Estimates for ideal, clean interfaces

| Formula | Theory | Remark | Result |
|---|---|---|---|
| Cu(111) deposited on Lu₂Si₂O₇(110) | ML-estimated r2SCAN+rVV10 | this method failed a lab check: work of separation | interface separation energy 0.87 J m⁻² |
| Cd(10-11) deposited on Ta(110) | ML-estimated r2SCAN+rVV10 | - | interface separation energy 2.82 J m⁻² |
| LaZn₅(0001) deposited on La₄Ti₃O₁₂(01-12) | ML-estimated r2SCAN+rVV10 | this method failed a lab check: work of separation | interface separation energy 1.46 J m⁻² |
| Pm-3m FeRh(100) on P6/mmm BaAg5(0001) | ML-estimated r2SCAN+rVV10 | - | interface separation energy 2.49 J m⁻² |
| PtAs₂(110) deposited on CsICl₂(01-12) | ML-estimated r2SCAN+rVV10 | - | interface separation energy 0.76 J m⁻² |
| HfSe₂(0001) deposited on InVO₄(010) | ML-estimated r2SCAN+rVV10 | - | interface separation energy 0.24 J m⁻² |
| CuPd(110)–KMgF₃(110) interface | ML-estimated r2SCAN+rVV10 | this method failed a lab check: a work of adhesion's change between two substrates | work of interfacial separation per unit area 0.53 J m⁻² |
| Au(001)–C54-type TiSi₂(111) interface | ML-estimated r2SCAN+rVV10 | this method has passed no lab check, and failed one on pairs that react | work of interfacial separation per unit area 2.29 J m⁻² |
| Ti₂N(110) deposited on NbGa₃(112) | ML-estimated r2SCAN+rVV10 | - | interface separation energy 3.48 J m⁻² |
| Cmcm HfGe2(021) on P63/mmc BN(0001) | ML-estimated r2SCAN+rVV10 | this method failed a lab check: work of separation | interface separation energy 0.42 J m⁻² |
| La(111)–WO₂(111) interface | ML-estimated r2SCAN+rVV10 | this method has passed no lab check, and failed one on pairs that react | work of interfacial separation per unit area 2.19 J m⁻² |
| Fm-3m Ag(111) on P4/mmm FePt(101) | ML-estimated r2SCAN+rVV10 | - | interface separation energy 2.56 J m⁻² |
| Ga(111) deposited on Sb₂Te₂Se(0001) | ML-estimated r2SCAN+rVV10 | this method failed a lab check: work of separation | interface separation energy 0.5 J m⁻² |
| Fm-3m Co2FeAl(110) on C2/m Sr2Ru3O10(10-1) | ML-estimated r2SCAN+rVV10 | - | interface separation energy 3.21 J m⁻² |
| Nb₂C(100) deposited on Ca₂Ge(100) | ML-estimated r2SCAN+rVV10 | this method failed a lab check: work of separation | interface separation energy 2.18 J m⁻² |
| YSe(100) deposited on NdSF(001) | ML-estimated r2SCAN+rVV10 | this method failed a lab check: work of separation | interface separation energy 1.47 J m⁻² |
| Fm-3m Ir(111) on R-3c Zr3O(10-11) | ML-estimated r2SCAN+rVV10 | - | interface separation energy 4.78 J m⁻² |
| NbGa₃(101) deposited on Zn₂PN₃(100) | ML-estimated r2SCAN+rVV10 | this method failed a lab check: work of separation | interface separation energy 1.42 J m⁻² |
| CuGaS₂(110) deposited on tetragonal HfO₂(001) | ML-estimated r2SCAN+rVV10 | - | interface separation energy 0.95 J m⁻² |
| B₆P(10-11) deposited on BaF₂(110) | ML-estimated r2SCAN+rVV10 | - | interface separation energy 0.49 J m⁻² |
| ThNi₂(10-11) deposited on TiNb₃O₆(10-11) | ML-estimated r2SCAN+rVV10 | this method failed a lab check: work of separation | interface separation energy 1.71 J m⁻² |
| TaRu(111) deposited on PrPt₂(100) | ML-estimated r2SCAN+rVV10 | - | interface separation energy 4.18 J m⁻² |
| Ti₈C₅(0001) deposited on ScB₂(0001) | ML-estimated r2SCAN+rVV10 | - | interface separation energy 8.41 J m⁻² |
| I41/amd Sn(110) on Pnma SnSe(100) | ML-estimated r2SCAN+rVV10 | this method failed a lab check: work of separation | interface separation energy 0.46 J m⁻² |
| InTe(100) deposited on Rb₂P₃(111) | ML-estimated r2SCAN+rVV10 | this method failed a lab check: work of separation | interface separation energy 0.48 J m⁻² |
| ZrTe(10-10) deposited on Cu₃Au(110) | ML-estimated r2SCAN+rVV10 | - | interface separation energy 1.23 J m⁻² |
| AlN(0001)A deposited on GaS(0001) | ML-estimated r2SCAN+rVV10 | - | interface separation energy 0.62 J m⁻² |
| PrOI(001) deposited on SrTiO₃(100) | ML-estimated r2SCAN+rVV10 | - | interface separation energy 0.33 J m⁻² |
| TiN(001)–Mg-terminated KMgF₃(001) interface | ML-estimated r2SCAN+rVV10 | this method failed a lab check: a work of adhesion's change between two substrates | work of interfacial separation per unit area 0.58 J m⁻² |
| Rh(001) on Ti2N(101) (anti-rutile structure) | ML-estimated r2SCAN+rVV10 | this method has passed no lab check, and failed one on pairs that react | work of interfacial separation per unit area 4.56 J m⁻² |
| RbNdO₂(0001) deposited on SnO₂(100) | ML-estimated r2SCAN+rVV10 | - | interface separation energy 0.69 J m⁻² |
| Im-3m V(100) on Fm-3m SrS(100) | ML-estimated r2SCAN+rVV10 | this method failed a lab check: work of separation | interface separation energy 1.07 J m⁻² |